# Learned estimates of DFT results for possibly hypothetical materials (not simulated directly)

KNbO3/Ba0.5Sr0.5Zr0.25Ti0.75O3 heterojunction, (001) orientation, at the in-plane lattice constant of KTaO3 | an ML model of a dielectric-dependent hybrid + SOC (remark: this method failed a lab check) | VBO (KNbO3 − Ba0.5Sr0.5Zr0.25Ti0.75O3) 0.01 eV
CrIrF6 (01-12) in No. 148 | ML-r2SCAN+U | VBM depth below vacuum 7.29 eV
ZrRuC (10-10) in No. 189 | ML-r2SCAN meta-GGA | surface energy γ 2.64 J m⁻²
CaMg2CrN4 in No. 31, at 300 K | ML-r2SCAN meta-GGA | isotopically pure κ_ph 12.1 W/mK